Surrogate-model predictions

[surrogate r2SCAN+rVV10] Fm-3m NaCl(100)/P-4m2 AlInAs2(001) [zincblende (100)] junction: work of separation = 0.26 J/m²
[surrogate r2SCAN+rVV10] Fd-3m Mg2GeO4(110)/Fd-3m ZnCr2O4(110) junction: work of separation = 4.18 J/m²